Estimated by a model fitted to DFT

## 4H-silicon carbide, N_Si–Mg_Si complex
surrogate HSE results
pair binding energy ((Mg_Si–N_Si)^-1 formed from Mg_Si^-2 + N_Si^+1, energy released on pairing): 1.65 eV

## hexagonal gallium nitride in #186, migration of the As interstitial, wurtzite, net charge +5
ML-predicted r²SCAN results
migration barrier: 2.08 eV